Task: estimate the ML-r2SCAN with HSE06 band edges result for the β-Ga₂O₃(100)–Pd₂As interface (remark: this method failed a lab check).
Answer: ΦBn 0.90 eV

Q: What does ML-DFT (r2SCAN) give for a (001)-oriented surface of ZrAl₆PPd₁₀ [I4̄2m]?
A: The Ead of O using r²SCAN is -0.46 eV.

Q: What does ML-DFT (r2SCAN) give for GaTi₂Mg₂Hf₃B₁₃ [Pm]?
A: The G is 172 GPa.

Q: What does an ML model of a dielectric-dependent hybrid + SOC give for Ba0.5Sr0.5TiO3/BaTiO3 on BaZr0.5Sn0.5O3(001) (remark: this method failed a lab check)?
A: The valence band lineup (Ba₀.₅Sr₀.₅TiO₃ measured from BaTiO₃) is 0.06 eV.

Task: estimate the ML-DFT (r2SCAN) result for the (111) surface of EuPd3B [Pm-3m].
Answer: Ead of S using r²SCAN -2.20 eV

Q: What does ML-r2SCAN+rVV10 with HSE06 band edges give for V_Te in Ga₂LiCsTe₂Se₃S [P1̄] (remark: further charges may be stable)?
A: The trap level Et − Ev (0/-) is 1.33 eV.

Task: estimate the ML-DFT (r2SCAN) result for amorphous 49.5HfO₂-47.4TiO₂-3.1La₂O₃ (mol%) (remark: a learned potential made the glass).
Answer: static dielectric constant 23.6

Task: estimate the ML-DFT (r2SCAN) result for Cu₂LuLaO₂S₂ [P4mm].
Answer: hole mass 1.20 m0

Task: estimate the ML-r2SCAN with HSE06 band edges result for the ZnO(101̄0)–WB interface (remark: this method failed a lab check).
Answer: ΦBn -0.04 eV

Task: estimate the ML-r2SCAN+rVV10 result for amorphous 54Al₂O₃-46Ta₂O₅ (mol%) (remark: a learned potential made the glass).
Answer: density (d) 5.82 g/cm3

Task: estimate the ML-r2SCAN+rVV10 result for a (101̄0)-oriented surface of Ir₂CuSeS₃ [R3̄m].
Answer: work function 5.30 eV

Q: What does ML-DFT (r2SCAN) give for Fe₂MnB₃ [Pmmm]?
A: The unscreened plasma frequency is 3.69 eV.

Task: estimate the ML-r2SCAN+rVV10 result for Pmc21 AlInN2(110) [wurtzite (10-10)] on Fd-3m Si(111) (remark: this method failed a lab check).
Answer: ideal work of separation 2.69 J/m^2

Task: estimate the ML-DFT (r2SCAN) result for a (110)-oriented surface of SeO₃ [Pna2₁] (from the bulk band edges).
Answer: ionization potential (IP) 9.78 eV

Q: What does ML-r2SCAN with HSE06's shift give for amorphous Hf84Lu11Zr5 oxide (remark: a learned potential made the glass; this method failed a lab check)?
A: The predicted band gap energy by the Tauc method is 5.43 eV.

Task: estimate the ML-hybrid DFT (HSE06) result for Co₂LaSiP [I4mm].
Answer: predicted band-gap energy 0.00 eV

Task: estimate the ML-DFT (PBEsol) result for HfZr2TiMnCo3 [P4mm].
Answer: bulk modulus B 165 GPa

Q: What does ML-DFT (r2SCAN) give for Sr4Y2Ti4O15 [R3]?
A: The predicted band-gap energy is 2.92 eV.

Task: estimate the ML-r2SCAN+rVV10 with HSE06 band edges result for La on Ca's site in CaCd2Sb2 [P-3m1] (remark: further charges may be stable).
Answer: trap level Et − Ev (+/0) 0.74 eV

Task: estimate the ML-DFT (r2SCAN) result for a (111)-oriented surface of EuSiO [P4/nmm].
Answer: surface energy γ 0.64 J/m^2

Task: estimate the ML-r2SCAN+rVV10 result for NaLi9Ag2Te6 [P4mm].
Answer: electron effective mass m* 0.32 m0

Task: estimate the ML-HSE06 + SOC result for Sn₀.₀₆₂₅Ge₀.₉₃₇₅/Ge₀.₂₅Si₀.₇₅ on Ge(001) (remark: this method failed a lab check).
Answer: conduction band lineup (Si₀.₇₅Ge₀.₂₅ measured from Ge₀.₉₃₇₅Sn₀.₀₆₂₅) -0.54 eV

Q: What does ML-r2SCAN+rVV10 give for amorphous Ag₁₄Se₈₆ (remark: a learned potential made the glass)?
A: The density (d) is 5.06 g/cm3.

Task: estimate the ML-RPBE result for a (201̄)-oriented surface of Zr₂RhTe₆ [C2/m].
Answer: Ead of S using RPBE 0.42 eV

Q: What does ML-r2SCAN+rVV10 give for bilayer ZrTeS4 (remark: this method failed a lab check)?
A: The W_sep is 0.254 J/m^2.

Task: estimate the ML-r2SCAN+rVV10 result for BiSr [P6₃/mmc].
Answer: predicted band-gap energy 0.00 eV

Q: What does ML-r2SCAN+rVV10 with HSE06 band edges give for Cr(110) in contact with andalusite-structured Al₂SiO₅(101)?
A: The ΦBn is 2.60 eV.

Q: What does ML-DFT (r2SCAN) give for a (114)-oriented surface of NiBe₄SiC₄ [P4̄m2]?
A: The surface energy γ is 1.44 J/m^2.

Task: estimate the ML-DFT (r2SCAN) result for PbSbF5 [C2/c].
Answer: electron effective mass m* 1.10 m0

Task: estimate the ML-r2SCAN+U result for Vac_O[0] in V₃Mg₂LiO₈ [R3̄m] (oxygen chemical potential at its upper limit).
Answer: ΔEf 5.38 eV

Task: estimate the ML-DFT (r2SCAN) result for a solid solution of lanthanum in aluminum at a temperature of 900 K.
Answer: ΔG_seg at grain boundaries -1.78 eV

Task: estimate the ML model of the study of adsorption in HSE06 (starting from r2SCAN's structures) result for a (110)-oriented surface of CuGaZnMn [Fm3̄m].
Answer: DFT-HSE06 adsorption energy of atomic oxygen -0.03 eV